Neural-network predictions for possibly hypothetical materials

Q: What does ML-r2SCAN meta-GGA give for amorphous germanium titanium niobium aluminum oxide (Ti/(Ge+Ti+Nb+Al) = 0.27, Nb/(Ge+Ti+Nb+Al) = 0.21, Al/(Ge+Ti+Nb+Al) = 0.07) (remark: a learned potential made the glass)?
A: The static dielectric constant is 11.8.

Q: What does ML-r2SCAN meta-GGA give for amorphous silicon zirconium tantalum oxide (Zr/(Si+Zr+Ta) = 0.36, Ta/(Si+Zr+Ta) = 0.27) (remark: a learned potential made the glass)?
A: The static dielectric constant is 11.9.

Q: What does ML-r2SCAN meta-GGA give for a-BON (42 at.% B, 48.2 at.% O and 9.9 at.% N) (remark: a learned potential made the glass)?
A: The static dielectric constant is 3.89.

Q: What does ML-r2SCAN meta-GGA give for amorphous Ag34Zn28Sb25Al13 oxide (remark: a learned potential made the glass)?
A: The static dielectric constant is 14.4.

Task: estimate the ML-r2SCAN meta-GGA result for amorphous zirconium strontium boron oxide (Sr/(Zr+Sr+B) = 0.16, B/(Zr+Sr+B) = 0.1) (remark: a learned potential made the glass).
Answer: static dielectric constant 19.6

Task: estimate the ML-r2SCAN meta-GGA result for amorphous lead niobium oxide (Nb/(Pb+Nb) = 0.47) (remark: a learned potential made the glass).
Answer: static dielectric constant 23.7

Q: What does ML-r2SCAN meta-GGA give for amorphous Nb77La23 oxide (remark: a learned potential made the glass)?
A: The static dielectric constant is 23.1.

Q: What does ML-r2SCAN meta-GGA give for amorphous Te64Zr36 oxide (remark: a learned potential made the glass)?
A: The static dielectric constant is 18.5.

Q: What does ML-r2SCAN meta-GGA give for amorphous zinc aluminum gallium oxide (Al/(Zn+Al+Ga) = 0.28, Ga/(Zn+Al+Ga) = 0.04) (remark: a learned potential made the glass)?
A: The static dielectric constant is 10.8.

Task: estimate the ML-r2SCAN meta-GGA result for a-SiCaON (28.2 at.% Si, 12.7 at.% Ca, 39 at.% O and 20.1 at.% N) (remark: a learned potential made the glass).
Answer: static dielectric constant 8.8

Task: estimate the ML-r2SCAN meta-GGA result for amorphous As12Ge6S74Te8 (remark: a learned potential made the glass).
Answer: static dielectric constant 7.48

Task: estimate the ML-r2SCAN meta-GGA result for a-Te-Se-In-Ge (36 at.% Se, 13 at.% In and 12 at.% Ge, balance Te) (remark: a learned potential made the glass).
Answer: static dielectric constant 20.6

Q: What does ML-r2SCAN meta-GGA give for amorphous Co95Nb5 oxide (remark: a learned potential made the glass)?
A: The static dielectric constant is 14.4.

Q: What does ML-r2SCAN meta-GGA give for a-Se-Te-Sn (16 at.% Te and 6 at.% Sn, balance Se) (remark: a learned potential made the glass)?
A: The static dielectric constant is 13.4.

Task: estimate the ML-r2SCAN meta-GGA result for amorphous tantalum lead aluminum oxide (Pb/(Ta+Pb+Al) = 0.25, Al/(Ta+Pb+Al) = 0.13) (remark: a learned potential made the glass).
Answer: static dielectric constant 17.9

Task: estimate the ML-r2SCAN meta-GGA result for amorphous germanium strontium hafnium oxide (Sr/(Ge+Sr+Hf) = 0.3, Hf/(Ge+Sr+Hf) = 0.29) (remark: a learned potential made the glass).
Answer: static dielectric constant 12.0

Task: estimate the ML-r2SCAN meta-GGA result for a-Si-C-Al-Fe (19 at.% C, 17 at.% Al and 7 at.% Fe, balance Si, density 2.540 g/cm³) (remark: a learned potential made the glass).
Answer: static dielectric constant 17.6

Task: estimate the ML-r2SCAN meta-GGA result for a-Hf-Ti-Zr-O (cation ratio Hf:Ti:Zr = 49:38:13) (remark: a learned potential made the glass).
Answer: static dielectric constant 23.0

Task: estimate the ML-r2SCAN meta-GGA result for a-Ge-Se-S (34 at.% Se and 13 at.% S, balance Ge) (remark: a learned potential made the glass).
Answer: static dielectric constant 20.6

Q: What does ML-r2SCAN meta-GGA give for amorphous Ag23Ge27Se35Te15 (remark: a learned potential made the glass)?
A: The static dielectric constant is 20.8.

Q: What does ML-r2SCAN meta-GGA give for a-Se-Te-Fe (8 at.% Te and 2 at.% Fe, balance Se) (remark: a learned potential made the glass)?
A: The static dielectric constant is 10.2.

Task: estimate the ML-r2SCAN meta-GGA result for amorphous tellurium zinc niobium silicon oxide (Zn/(Te+Zn+Nb+Si) = 0.32, Nb/(Te+Zn+Nb+Si) = 0.23, Si/(Te+Zn+Nb+Si) = 0.07) (remark: a learned potential made the glass).
Answer: static dielectric constant 17.7

Task: estimate the ML-r2SCAN meta-GGA result for amorphous tin gallium silicon oxide (Ga/(Sn+Ga+Si) = 0.21, Si/(Sn+Ga+Si) = 0.05) (remark: a learned potential made the glass).
Answer: static dielectric constant 13.6

Task: estimate the ML-r2SCAN meta-GGA result for a-C-Sc-B-N (28 at.% Sc, 8 at.% B and 7 at.% N, balance C, density 2.914 g/cm³) (remark: a learned potential made the glass).
Answer: static dielectric constant 16.6

Task: estimate the ML-r2SCAN meta-GGA result for amorphous Al57Ti43 oxide (remark: a learned potential made the glass).
Answer: static dielectric constant 16.0

Q: What does ML-r2SCAN meta-GGA give for a-SiBON (33.4 at.% Si, 5.9 at.% B, 31 at.% O and 29.8 at.% N) (remark: a learned potential made the glass)?
A: The static dielectric constant is 5.71.

Task: estimate the ML-r2SCAN meta-GGA result for amorphous Si59N36O5 at 2.552 g/cm³ (remark: a learned potential made the glass).
Answer: static dielectric constant 11.5

Task: estimate the ML-r2SCAN meta-GGA result for a-SiAlSrON (20.2 at.% Si, 15.5 at.% Al, 6.3 at.% Sr, 34.2 at.% O and 23.8 at.% N) (remark: a learned potential made the glass).
Answer: static dielectric constant 8.8

Q: What does ML-r2SCAN meta-GGA give for amorphous P16Se59Te25 (remark: a learned potential made the glass)?
A: The static dielectric constant is 17.1.

Task: estimate the ML-r2SCAN meta-GGA result for amorphous Sb32Ge21Te20Se27 (remark: a learned potential made the glass).
Answer: static dielectric constant 32.0

Task: estimate the ML-r2SCAN meta-GGA result for amorphous Th36Si35Al29 oxynitride with 32% N (remark: a learned potential made the glass).
Answer: static dielectric constant 12.9

Task: estimate the ML-r2SCAN meta-GGA result for a-S-In-Ga (23 at.% In and 22 at.% Ga, balance S) (remark: a learned potential made the glass).
Answer: static dielectric constant 14.6